orthorhombic VAsO4F in P2_12_12_1 (temp. 300 K) was studied in ML-r2SCAN+U, where its lattice heat diffusivity equals 1.83 mm²/s.
Within ML-DFT-r2SCAN, the (102) surface of Ni5SnSi in P4/mmm is found to have an isotropic part of the surface stress tensor (positive for tension) of 2.26 N/m.
Within ML-DFT-r2SCAN, cubic Ni6Nd3Si2 in Im-3m is found to have a Fermi-level density of states of 0.378 per eV per atom.
ZrScTiFeOs2 in Cm was studied in ML-DFT-r2SCAN, where its cohesive energy Ec equals 6.35 eV/atom.
monoclinic Al5BaKO9 in P2_1/c (temp. 300 K) was studied in ML-DFT-r2SCAN, where its ω at 90% κph accumulation equals 498 1/cm.
Within ML-DFT-r2SCAN, Ta10AuC12Se in Fm-3m is found to have an ε″ (interband, 5 eV) of 11.4.
tetragonal SrH2(CO3)2 in I-42m was studied in ML-DFT-r2SCAN, where its effective mass of electrons in the (001) plane equals 1.68 m_0.
Within ML-DFT-r2SCAN, trigonal Al3TmBaO7 in P-3m1 is found to have an electron Fröhlich parameter αe of 2.66.